Machine-learning estimates (not first-principles results):

When AuSbO4 in Cc is calculated with ML-r2SCAN+rVV10 shifted to the HSE06 gap, the onset of direct absorption at 1 per μm is 2.84 eV.

When Sr₂In₅As₅ in #62 is calculated with ML-r2SCAN+rVV10 and r2SCAN, the strongest infrared line's intensity is 664 km/mol.